Estimates for ideal, clean interfaces

monoclinic ZnWO4 (010) on orthorhombic AlTaO4 (010); estimated r²SCAN+rVV10; interfacial work of separation 1.6 J/m²
La(111) on TiSi2(111) (C49 structure); estimated r²SCAN+rVV10 (remark: this method has passed no lab check, and failed one on pairs that react); interfacial work of separation 2.85 J/m²
orthorhombic Cu2SnTe3 (010) on orthorhombic RuSb2 (010); estimated r²SCAN+rVV10 (remark: this method failed a lab check: work of separation); interfacial work of separation 1.12 J/m²
hexagonal YGa2 (10-11) on monoclinic As2S3 (010); estimated r²SCAN+rVV10 (remark: this method failed a lab check: work of separation); interfacial work of separation 1.06 J/m²
trigonal Ni2In3 (0001) on orthorhombic BaZnOS (001); estimated r²SCAN+rVV10 (remark: this method failed a lab check: work of separation); interfacial work of separation 0.64 J/m²
Fd-3m SrPd2(111) on Fd-3m Ti2C(111); estimated r²SCAN+rVV10; interfacial work of separation 2.8 J/m²
orthorhombic TaB (010) on orthorhombic BaZnOS (110); estimated r²SCAN+rVV10 (remark: this method failed a lab check: work of separation); interfacial work of separation 3.2 J/m²
hexagonal Ru (10-10) on hexagonal Na3Sb (0001); estimated r²SCAN+rVV10 (remark: this method failed a lab check: work of separation); interfacial work of separation 1.48 J/m²